Estimated by a model fitted to DFT

We ran ML-predicted HSE06 hybrid DFT on a sulfur–zirconium defect pair (S_O–Zr_Ti) in anatase O2Ti [I41/amd] and found that its Eb for (S_O–Zr_Ti) (q = 0) from S_O (q = 0) + Zr_Ti (q = 0) (isolated defects minus complex) is -0.21 eV.